All results below come from a machine-learned surrogate that estimates what the named method would give; none is a calculation or measurement. Some random noise has been added.

For a layer of Ag(111) on a substrate of Ta-terminated TaN(101̄1) (tungsten carbide type) with H at an areal density of 8.9 nm^-2 sandwiched between them (remark: not checked against measurements), the estimated r2SCAN impurity-modified work of separation is 0.7 J m⁻².
Here the association energy for neutral defects (> 0 is attractive) for an interstitial Cl atom paired with the Ce vacancy in ceria (CeO$_{2}$) is given by estimated HSE06 as 2.24 eV.
Turning to the Se-on-Si substitution at the plane of contact between WC (WC type) and Si(111) (remark: an idealized interface), the estimated r2SCAN dopant segregation energy (best interface site relative to the semiconductor interior, negative if the interface is preferred) amounts to -2.34 eV.
Based on estimated HSE06, the binding energy (positive if they attract) (between neutral defects) for a complex of a Cu atom occupying an Al lattice site and Mo at an interstitial site in theta-Al₂O₃ is estimated at 6.7 eV.
Within the estimated r²SCAN+rVV10 approximation, the film-substrate work of separation (including relaxation, with the impurity remaining on the surface where it is more stable) for the interface between NiAl(110) and aluminium diboride-structured YB₂(101̄1) containing a sheet density of 6.3e14 Cl atoms per cm² (remark: this method has passed no lab check, and failed one on pairs that react) takes the value 0.4 J m⁻².
